Surrogate-model predictions

crystal; theory; remark; interface separation energy [J/m2]
Pm-3m ScF3(100) with a P4/mmm Ba2Nb5O9(001) overlayer; ML-r2SCAN+rVV10; this method failed a lab check: work of separation; 0.94
Fm-3m Ag(110) with a P6_3/mmc Ru2B3(10-10) overlayer; ML-r2SCAN+rVV10; -; 2.7
P4/mbm V3B2(110) with a P6_3/mmc Ti2AlN(0001) overlayer; ML-r2SCAN+rVV10; -; 5.61
Cmcm YSi(111) with a Pm-3m MgAg(100) overlayer; ML-r2SCAN+rVV10; -; 1.73
Fm-3m TiC(100) on P4/nmm HfSiS(001); ML-r2SCAN+rVV10; -; 0.46
R-3m Sb2Te3(0001) with an I4/mcm KInTe2(100) overlayer; ML-r2SCAN+rVV10; -; 0.24
Pc Ag2ZnSiS4(010) with a Pm-3m ZrRu(100) overlayer; ML-r2SCAN+rVV10; this method failed a lab check: work of separation; 2.27
Pm-3n Nb3Sn(110) on R-3m KLaS2(10-14); ML-r2SCAN+rVV10; this method failed a lab check: work of separation; 1.51
F-43m BeSe(110) with a R-3 ZnSnF6(01-12) overlayer; ML-r2SCAN+rVV10; -; 0.76
Pnma Co2Si(101) on P63/mmc LaSeF(10-12); ML-r2SCAN+rVV10; this method failed a lab check: work of separation; 1.75
Fm-3m Ac(111) with a Pm-3m NiAl(110) overlayer; ML-r2SCAN+rVV10; -; 2.3
R-3 Mo3Te4(10-11) on P42/mnm SnO2(110); ML-r2SCAN+rVV10; this method failed a lab check: work of separation; 0.56
Fm-3m Co2FeSi(110) with a Fm-3m Cu(100) overlayer; ML-r2SCAN+rVV10; -; 3.33
I-42d CdGeAs2(110) on I-42d CuInSe2(110); ML-r2SCAN+rVV10; -; 1.16
C2/c V2Se9(110) with an I-43d Y2C3(100) overlayer; ML-r2SCAN+rVV10; this method failed a lab check: work of separation; 2.85
R-3m MgCN2(01-12) with a P6_3/mmc Ti(10-10) overlayer; ML-r2SCAN+rVV10; this method failed a lab check: work of separation; 1.4